Surrogate-model predictions

Formula & Space group & System & Functional & Result \\
\hline
3C-SiC & - & In in interstitial configuration carrying total charge +3 & ML-predicted r2SCAN & migration energy 3.37 eV \\
ZrO2 & P21/c & Ni_Zr–V_Zr complex with charge +2, monoclinic & ML-r2SCAN & migration barrier 3.13 eV \\